Machine-learning estimates (not simulated directly)

According to ML-r2SCAN+rVV10 and r2SCAN, LiBiHfS4 [Imma] has a wavenumber of the most intense infrared band of 145 1/cm. At the ML-DFT-r2SCAN level, Rb₅NaO₂(CO₃) [#25] shows a band gap E_g neglecting spin-orbit coupling (r2SCAN) of 2.00 eV. According to ML-r2SCAN shifted to the HSE06 gap, Be₅PtTe₆ [#115] has a real part of the refractive index at 589 nm with the electric field perpendicular to c of 3.28. According to ML-r2SCAN+U shifted to the HSE06 gap, Ni₄PdPtC₂O₁₂ [#4] has an ideal solar cell efficiency for a 0.5 μm thick absorber with direct absorption only of 12.1 %.